# A fitted model's guesses for possibly hypothetical materials (not calculations)

When amorphous Al47La26Ta16Si11 oxide is calculated with ML-DFT (r2SCAN) (remark: a learned potential made the glass), the formation energy E_f is -3.28 eV/atom.
We ran ML-DFT (r2SCAN) on BaRh6SiBi3 [P-6m2] and found that its ħω_p is 2.92 eV.
We ran ML-DFT (r2SCAN) on the (12-30) surface of Sr7Rh6 [P63/m] and found that its work function is 2.51 eV.
We ran ML-r2SCAN+rVV10 on a film of Im-3m Na (110) on R-3c Ti2O3 (01-12), coincidence cell 2 (remark: this method failed a lab check) and found that its ideal work of separation is 0.73 J/m^2.
When the (0001) surface of Rb3Fe2F9 [P6_3/mmc, #194] is calculated with ML-DFT (r2SCAN), the carbon adsorption energy calculated with the r²SCAN functional is 4.80 eV.
When I4_1/a CaMoO4 (101)/Pnnm RuP2 (101) is calculated with ML-r2SCAN+rVV10 with HSE06 band edges, the valence band discontinuity ΔE_v (positive if higher in CaMoO4) is -3.30 eV.
We ran ML-r2SCAN+rVV10 with HSE06 band edges on Fm-3m Au(100) on P4/nmm BaZrN2(001) (remark: this method failed a lab check) and found that its electron injection barrier is 1.40 eV.
When aluminum magnesium titanium germanium oxide glass (Al0.6Mg0.27Ti0.1Ge0.03O1.43) is calculated with ML-r2SCAN+rVV10 (remark: a learned potential made the glass), the elastic modulus (E) is 135 GPa.
When Sr2SiSe4 [P2_1/m, #11] is calculated with ML-r2SCAN+rVV10, the ΔE_f is -1.62 eV/atom.
We ran ML-r2SCAN+rVV10 with HSE06 band edges on Au (001)/GeO2 (110) (rutile structure) and found that its electron injection barrier is 0.50 eV.
When Ho on Pb's site in PbTeF6 [P21/c] is calculated with ML-hybrid DFT (HSE06) (remark: further charges may be stable; 4f levels left out), the ε(0/1+) − E_v is 3.96 eV.
We ran ML-DFT (r2SCAN) on AgH3C5O3S [P-1, #2] and found that its average electron effective mass is 3.7 m_e.
When a film of Pnma PtSi (011) on Pmn2_1 Cu2CdSiSe4 (010) is calculated with ML-r2SCAN+rVV10 (remark: this method failed a lab check), the ideal work of separation is 0.84 J/m^2.
When R-3c AlF3 (01-12)/Fm-3m RbF (100) is calculated with ML-r2SCAN+rVV10 with HSE06 band edges, the valence band discontinuity ΔE_v (positive if higher in AlF3) is -5.27 eV.
When SrTiTe3 [Pnma, #62] is calculated with ML-hybrid DFT (HSE06), the predicted VBM–CBM gap is 0.00 eV.
We ran ML-DFT (r2SCAN) on KTiO(AsO4) [Cm] (at 300 K) and found that its κ_lat without phonon-isotope scattering is 2.36 W/(m·K).